Estimated by a model fitted to DFT

When C on Si's site next to interstitial Li in ZrSiO4 (space group I41/amd) is calculated with surrogate DFT-HSE06 (remark: shallow levels aren't counted), the transition level above valence band (+2/+1) is 0.54 eV.
We ran estimated DFT-HSE06 on the Mg-Si pair (Mg_In–Si_In) in InGaZnO4 (space group No. 10) (modeled as an ordered alloy) and found that its binding energy (positive if they attract) (Mg_In(-1) + Si_In(+1) → Mg_In–Si_In(0)) is 0.43 eV.
We ran ML-predicted DFT-HSE06 on the Li-H pair (Li_Si–H_i) in β-Si3N4 (remark: shallow levels aren't counted) and found that its transition level above valence band (0/-1) is 1.24 eV.
We ran ML-estimated DFT-r2SCAN on H hopping between interstitial positions in zinc-blende ZnTe (space group No. 216) (1- charge state) and found that its migration barrier is 0.88 eV.
We ran estimated DFT-HSE06 on the N-O pair (N_Si–O_Si) in zinc-blende Si0.5Ge0.5 (modeled as an ordered alloy) and found that its binding energy (positive if they attract) (between neutral defects) is 0.82 eV.
When the B-K pair (B_i–K_i) in cubic BN is calculated with estimated DFT-HSE06, the binding energy (positive if they attract) (Fermi level at the valence band's top) is -0.6 eV.
When the P-Ti pair (P_N–Ti_Ga) in α-GaN is calculated with estimated DFT-HSE06, the binding energy (positive if they attract) (P_N(0) + Ti_Ga(0) → P_N–Ti_Ga(0)) is 0.19 eV.
We ran ML-estimated DFT-HSE06 on the Si-Ta pair (Si_Zn–Ta_Zn) in B4 ZnO and found that its binding energy (positive if they attract) (Si_Zn(+2) + Ta_Zn(+3) → Si_Zn–Ta_Zn(+5)) is -2.21 eV.
When the B-W pair (B_Hf–W_Hf) in ferroelectric orthorhombic HfO2 is calculated with ML-predicted DFT-HSE06 (remark: shallow levels aren't counted), the transition level above valence band (+4/+3) is 0.18 eV.
We ran ML-predicted DFT-r2SCAN on Mo hopping between interstitial positions in 3C-SiC (space group No. 216) (2+ charge state) and found that its migration barrier is 2.43 eV.
We ran surrogate DFT-HSE06 on interstitial Be next to interstitial O in diamond cubic Si (space group Fd-3m) (remark: shallow levels aren't counted) and found that its transition level below conduction band (+2/0) is 0.68 eV.
We ran ML-DFT-HSE06 on the Mo-Zr pair (Mo_Ga–Zr_Ga) in monoclinic Ga2O3 and found that its binding energy (positive if they attract) (between neutral defects) is 0.08 eV.